Estimates, from a fitted model

For each compound: ML-estimated unit-cell parameter a [nm]; ML-estimated linear thermal expansion coefficient [10⁻⁶/K]
CeTa₆Ge₆ (P6/mmm) = 0.6075 8.2
Ce0.94Gd0.06Ni3 (P63/mmc) = 0.5345 11.2
HfAlNi (P6̄2m) = 0.690 10.1
Tm₂Bi₃Ni (P6/mmm) = 0.5272 13.8
Fe4O (Pm-3m) = 0.3802 8.5
Zr₂Al₀.₁Sn₀.₉C (P6₃/mmc) = 0.3341 8.5
YOBi (F4̄3m) = 0.3963 16.1
SrZn2Bi2 (P-3m1) = 0.4617 16.1
Cu₀.₇₂Ir₀.₂₈O₂ (P4₂/mnm) = 0.4671 7.8
Mn0.4Ni0.6ZrF6 (Fm-3m) = 0.869 4.4
Ce₃Lu₃Zn₄Pd₁₃ (Im3̄m) = 0.688 14.2
RuGe₀.₂₃Sb₂Te₀.₇₇ (Im3̄) = 0.886 10.6
Ir₀.₉₂Cu₀.₀₈O₂ (P4₂/mnm) = 0.4867 5.1
K2ScSn4O10F (I4/m) = 0.997 11.1
Rh₇Fe₀.₀₅Co₀.₉₅ (I4/mmm) = 0.4752 9.5
Ba₁.₉₄Sr₀.₀₆MnReO₆ (I4/mcm) = 0.822 10.3
LaCdPO (P4/nmm) = 0.4166 11.9
LaAl₁₃ (Fm3̄c) = 1.133 16.3
V₀.₉₂Sb₀.₂₃As₀.₆₉O₄ (P4₂/mnm) = 0.657 8.8
B₃P (P6₃/mmc) = 0.5528 5.1
K₀.₉₅Rb₀.₀₅NdS₂ (R3̄m) = 0.4174 16.0
Rb0.93CoVF6 (Fd-3m) = 0.957 15.2
GdSeF (P6₃/mmc) = 0.4127 11.8
Cd12Si17(B4O29)2 (P-4) = 0.900 7.0
Pr₄Rh₇Sb₆ (Im3̄m) = 0.736 13.1
PrZn₃S₄ (Pm3̄n) = 0.664 13.7
Cs₆BiP (P6₃/mmc) = 0.919 38.6
BaNi₂As₁.₇P₀.₃ (I4/mmm) = 0.4127 15.0
Yb₀.₉Ni₃Au₀.₁ (P6₃/mmc) = 0.5425 12.7
CaMgNiTi₃O₉ (R3̄) = 0.5238 9.8
Y₃Ru₃Ga₂Si (P6̄2m) = 0.711 10.5
Zr₂FeCuC₆N₆ (Fm3̄m) = 0.736 3.6